formula & symmetry & case & method & remark & result \\
\hline
ZrTaTe4 & P-3m1 & - & ML-HSE06 & - & predicted band gap 0.0 eV \\
film of cubic LiGa (100) on orthorhombic HfSi₂ (010) & - & - & ML-r2SCAN+rVV10 & this method failed a lab check & work of separation 2.3 J/m² \\
O₇P₂RaZn & P1̄, no. 2 & (001) face & ML-r2SCAN & - & surface energy 0.5 J/m² \\
GaPt₆U & P4/mmm, no. 123 & - & ML-r2SCAN & - & predicted band gap 0.0 eV \\